Calculated results with some random noise added

{"compound": "HfZrO4", "space_group": "Pc", "system": "N on O's site next to Y on Zr's site, an ordered alloy", "method": "approximate DFT-HSE06", "remark": "the host may rearrange around N_O–Y_Zr(+6); N_O–Y_Zr(+6) may not be converged; the host may rearrange around N_O–Y_Zr(+4); N_O–Y_Zr(+4) may not be converged", "transition level (6+/4+) above Ev [eV]": 1.05}